Compound  Theory  Interface energy [J m⁻²]
MoN on a N-terminated diamond(001) substrate  ML-r2SCAN  -0.35
FeNi on a Si(110) substrate  ML-r2SCAN  1.05
VAu2 on BAs(001)  ML-r2SCAN  0.79
Rh2Si on a Ga2AsSb(001) substrate  ML-r2SCAN  0.80
PtCoO2 on GaAs(001)  ML-r2SCAN  -1.72
HfGe on an α-Ga2O3(0001) substrate  ML-r2SCAN  -3.32
NbRh3 on an InP(110) substrate  ML-r2SCAN  0.30
Mo2B on an α-Ga2O3(0001) substrate  ML-r2SCAN  1.42
YGe on an AlN(000-1) substrate  ML-r2SCAN  1.82
ScPd3 on an InAlP2(110) substrate  ML-r2SCAN  0.24
Pd3Sn on an AlN(10-10) substrate  ML-r2SCAN  2.27
Ti3Au on 4H-SiC(0001)  ML-r2SCAN  1.25
YAg on a β-Ga2O3(-201) substrate  ML-r2SCAN  -5.28
VCoSi on an AlGaN2(000-1) substrate  ML-r2SCAN  2.26
RuB2 on Si(110), with segregated Sb  ML-r2SCAN  1.16
OsB2 on a diamond(110) substrate  ML-r2SCAN  4.30
Ni3Sb on a H-terminated diamond(110) substrate  ML-r2SCAN  0.03
Eu on Ge(111)  ML-r2SCAN  -2.12
NbB2 on a H-terminated diamond(001) substrate  ML-r2SCAN  2.59
PtGa2 on a ZnS(110) substrate  ML-r2SCAN  0.97
ScSe on a c-BN(001) substrate  ML-r2SCAN  2.64
Ti2Ga on Ge(001)  ML-r2SCAN  0.45
Cr3Si on a ZnTe(001) substrate  ML-r2SCAN  2.17
MgIn on a ZnTe(110) substrate  ML-r2SCAN  -0.06